Estimates, from a fitted model

For Sr2Fe0.4Ni0.6TeO6 (C2/m, No. 12), the room-temperature ML-estimated highest optical mode frequency is 750 cm⁻¹.
Update: KMgLaO3 ML-estimated highest phonon frequency is 520 wavenumbers.
Sr2C2 (Immm, No. 71): ML-estimated highest phonon frequency = 1100 cm⁻¹
For the model, KGd6Ge3Cl7 gets an ML-estimated highest Raman-active frequency of 290 cm-1.
props['Sr0.85Ba0.15Ru2O6']['ML-estimated highest optical mode frequency'] = '73.4 meV'
The ML-estimated highest phonon frequency ω_max of europium tantalate has a value of 780 cm^-1.